# Predictions of a model fitted to DFT for known or invented materials (not simulated directly)

Zr3Al on amorphous Al2O3 with 4.5 O/nm² between them | ML-r2SCAN meta-GGA (remark: a learned potential made the glass) | work of adhesion W_ad for rigid separation: 2.8 J/m2
RuMo on amorphous ZrO2 with 2 O/nm² between them | ML-r2SCAN meta-GGA (remark: a learned potential made the glass) | work of adhesion W_ad for rigid separation: 3.0 J/m2